# Neural-network predictions for real and hypothetical materials (not first-principles results)

ML-r²SCAN+rVV10 run on COCl (P21/c) finished: hole eff. mass = 5.1 m_0
ML-DFT-r2SCAN run on (101)-oriented high-temperature monoclinic bismuth phosphate surface finished: specific surface energy = 0.50 J/m²